Compound & Symmetry & Case & Method & Remark & Result \\
\hline
InP2O4 & No. 166 & - & ML-rev-vdW-DF2 & - & formation enthalpy -1.61 eV per atom \\
LiSr3FeO6 & R-3c & - & ML-r²SCAN+U and HSE06 & - & total (electronic + ionic) dielectric constant 15.7 \\
amorphous ZnO-TiO2 (molar ratio 56:44) & - & - & ML-r²SCAN with HSE06's shift & a learned potential made the glass; this method failed a lab check & estimated Tauc gap energy E_T 4.03 eV \\
SnRu3 & P-6m2 & Ru migration by the vacancy mechanism, path: the easiest & ML-r²SCAN on a learned potential's paths & - & migration energy barrier 1.76 eV \\
amorphous La85B15 oxide & - & - & ML-r²SCAN+rVV10 & a learned potential made the glass & formation energy -3.57 eV per atom \\
HgInAlS4 & No. 82 & - & ML-r²SCAN+rVV10 & - & estimated band gap 2.03 eV \\
amorphous Si17Ga11Sb72 & - & - & ML-r²SCAN+rVV10 & a learned potential made the glass & modulus of elasticity 39.6 GPa \\
Na2HfO3 & C2/m & (010) surface & an ML model of the study of adsorption in HSE06 (starting from r²SCAN's structures) & - & DFT-HSE06 adsorption energy of atomic hydrogen 0.67 eV \\
C16H14 & C2/c & - & ML-HSE06 hybrid DFT & - & high-frequency dielectric constant 2.99 \\
Sr2ScGa3O8 & No. 4 & O vacancy (V_O) & ML-DD-RSH-CAM & further charges may be stable & donor level (0/+) above E_v 4.17 eV \\
ZnZrN2 & No. 141 & (001) facet, from the bulk band edges & ML-r2SCAN meta-GGA & - & valence band maximum below the vacuum level 4.10 eV \\
Sr2AuGa2 & P6322 & - & ML-r2SCAN meta-GGA & - & plasma energy 2.82 eV \\
Mg6In2N & No. 225 & (331) facet & ML-RPBE & - & energy of hydrogen adsorption with the revised Perdew–Burke–Ernzerhof (RPBE) functional -0.27 eV \\
Na3Li2SbO5 & No. 12 & - & ML-r2SCAN meta-GGA & - & formation enthalpy -1.85 eV per atom \\
Ca4Si2O7F2 & P21/c & P on Si's site & ML-HSE06 hybrid DFT & further charges may be stable & acceptor level (−/0) above E_v 5.29 eV \\
GaAlTeSe6 & No. 65 & - & ML-HSE06 hybrid DFT & - & formation enthalpy -0.39 eV per atom \\
BaCoF4 & No. 36 & - & ML-r2SCAN meta-GGA & - & shear modulus 26.2 GPa \\
Mg2AlCr2F15 & No. 1 & - & ML-r²SCAN+U+rVV10 & - & estimated band gap 1.09 eV \\
Ca3ScSi8 & P-4m2 & (100) surface & ML-r2SCAN meta-GGA & - & surface energy per unit area 0.81 J/m^2 \\
amorphous Se46Ge25Ga18Sb11 & - & - & an ML model of a learned potential & - & mass density 4.90 g/cm3 \\
LaNi8P2 & No. 12 & (11-3) facet & ML-GGA-PBEsol & - & surface energy per unit area 1.84 J/m^2 \\
Cu2Al2SeS3 & No. 5 & Sc substitutional on Cu (Sc_Cu) & ML-DD-RSH-CAM & further charges may be stable & acceptor level (−/0) above E_v 3.25 eV \\
P-3m1 La2O2S(01-11)/Pm-3m KMnF3(100) & - & - & ML-r²SCAN+rVV10 with HSE06 band edges & - & VBM of La2O2S relative to KMnF3 0.49 eV \\
Rb5Se & No. 59 & (010) facet & ML-r2SCAN meta-GGA & - & work function Φ 2.01 eV \\
KTeO2(NO3)3 & No. 15 & - & ML-HSE06 hybrid DFT & - & high-frequency dielectric constant 2.52 \\
NbMoN & No. 129 & - & ML-r²SCAN, quasi-harmonic to first order & - & average linear CTE at room temperature (r2SCAN) 5.5 ×10⁻⁶ K⁻¹ \\
amorphous S66Sb20As14 & - & - & ML-r²SCAN+D3 & a learned potential made the glass & estimated electronic gap not counting tail states 1.74 eV \\
TiCoBi & No. 216 & (110) facet, from the bulk band edges & ML-HSE06 hybrid DFT & - & valence band maximum below the vacuum level 4.53 eV \\
MnCu12 & No. 204 & (100) facet & ML-r2SCAN meta-GGA & - & work function Φ 4.46 eV \\
Fm-3m Al(100) on Fddd TiGe2(010) & - & - & ML-r²SCAN+rVV10 & this method failed a lab check & separation work 2.03 J/m^2 \\
Zr2OsCo & No. 140 & (112) facet & ML-r2SCAN meta-GGA & - & work function Φ 3.58 eV \\
La2TiCo2AsN4 & No. 107 & neutral N vacancy (V_N), N-rich & ML-r2SCAN meta-GGA & - & defect formation energy 1.29 eV \\